Throughout this document, values are a machine-learned model's estimates of what the named functional would produce, not calculations or measurements. Some random noise has been added.

If you need the minimum segregation energy (interface minus semiconductor interior, at the most favourable site) for a single B atom replacing Si at the interface between Cr (bcc) and Si(001) (remark: an idealized interface), estimated r2SCAN gives -0.7 eV.
System: an interface between CaGe and Si(001) containing substitutional In on the Si site (remark: an idealized interface); functional: estimated r2SCAN; minimum segregation energy (interface minus semiconductor interior, at the most favourable site): about -1.21 eV.
With estimated r2SCAN, the dopant segregation energy (best interface site relative to the semiconductor interior, negative if the interface is preferred) for one Pt atom in an interstitial position located at the Ge(001)/NiSi2 (fluorite type) boundary (remark: an idealized interface) is -1.62 eV.
Modelling Se on the Ge sublattice at the buried interface of Nb-covered Ge(111) (remark: an idealized interface) with estimated r2SCAN, one finds that the dopant segregation energy (best interface site relative to the semiconductor interior, negative if the interface is preferred) is about -2.8 eV.
With estimated r2SCAN, the bulk-to-interface segregation energy for Sb on a host lattice site at the Pt5Ga3/Si(001) interface (remark: an idealized interface) is -0.88 eV.
As for an interstitial Nb atom at the buried interface of Sc (hcp)-covered Si(001) (remark: an idealized interface), the energy of segregation (dopant at the optimal interface site minus dopant in the semiconductor) with estimated r2SCAN comes out at -1.8 eV.
This section concerns an extra Au atom between lattice sites located at the Ge(001)/ScSb boundary (remark: an idealized interface), whose minimum segregation energy (interface minus semiconductor interior, at the most favourable site) in estimated r2SCAN is -2.09 eV.
Estimated segregation energy (energy change on moving the dopant from inside the semiconductor to its most stable interface site) for Ru at an interstitial site where HfN (rock salt) meets Ge(110) (remark: an idealized interface) (estimated r2SCAN): about -2.52 eV.
